Within ML-r2SCAN+rVV10 with HSE06 band edges, a NiSb2(110) contact to AlGaAs2(112) [zincblende (110)] (remark: this method failed a lab check) is found to have an electron Schottky barrier of 1.04 eV. Within ML-r2SCAN+rVV10 with HSE06 band edges, a TbHg(111) contact to Ta2O5(100) (remark: this method failed a lab check; 4f levels left out) is found to have an electron Schottky barrier of 0.31 eV. Within ML-r2SCAN+rVV10 with HSE06 band edges, a ZrAl3(001) contact to cubic CdSe(110) (remark: this method failed a lab check) is found to have an electron Schottky barrier of -0.25 eV. a FePt(100) contact to CsPbCl3(100) was studied in ML-r2SCAN+rVV10 with HSE06 band edges (remark: this method failed a lab check), where its electron Schottky barrier equals 0.85 eV. Within ML-r2SCAN+rVV10 with HSE06 band edges, a δ-NbN(100) contact to CaMg2N2(0001) (remark: this method failed a lab check) is found to have an electron Schottky barrier of 1.54 eV. Within ML-r2SCAN+rVV10 with HSE06 band edges, a CoS2(100) contact to cubic ZnS(100) (remark: this method failed a lab check) is found to have an electron Schottky barrier of 2.13 eV. Within ML-r2SCAN+rVV10 with HSE06 band edges, a Tc(0001) contact to CaAgP(10-10) (remark: this method failed a lab check) is found to have an electron Schottky barrier of -0.10 eV. Within ML-r2SCAN+rVV10 with HSE06 band edges, a Fe(100) contact to LaCuOSe(100) (remark: this method failed a lab check) is found to have an electron Schottky barrier of 1.14 eV. a NbSe3(001) contact to TlI(001) was studied in ML-r2SCAN+rVV10 with HSE06 band edges (remark: this method failed a lab check), where its electron Schottky barrier equals 1.42 eV. Within ML-r2SCAN+rVV10 with HSE06 band edges, a CuAu3(110) contact to SnO2(100), coincidence cell 2 (remark: this method failed a lab check) is found to have an electron Schottky barrier of -0.16 eV. Within ML-r2SCAN+rVV10 with HSE06 band edges, a VB(010) contact to Gd2O3(110) (remark: this method failed a lab check; 4f levels left out) is found to have an electron Schottky barrier of 1.11 eV. a TaIr3(110) contact to hexagonal CdSe(10-10) was studied in ML-r2SCAN+rVV10 with HSE06 band edges (remark: this method failed a lab check), where its electron Schottky barrier equals 0.07 eV.